Estimated by a model fitted to DFT

Compound & Symmetry & Case & Theory & Remark & Charge-state transition level (0/-2) referenced to the VBM [eV] \\
\hline
monoclinic HfO$_{2}$ & P2$_{1}$/c & pair made of N on the O site and a N interstitial (N$_{\mathrm{O}}$–N$_{\mathrm{i}}$) & ML-predicted HSE06 hybrid DFT & shallow levels aren't counted & 3.35 \\